# Surrogate-model predictions for possibly hypothetical materials (not first-principles results)

According to ML-r2SCAN+rVV10 with HSE06 band edges, monolayer GaTe on PdTe2 (remark: this method failed a lab check) has a Schottky barrier height for electrons of 1.03 eV. At the ML-r2SCAN+rVV10 with HSE06 band edges level, SnS$_2$ monolayer/Pd(100) (remark: this method failed a lab check) shows a Schottky barrier height for electrons of 0.39 eV.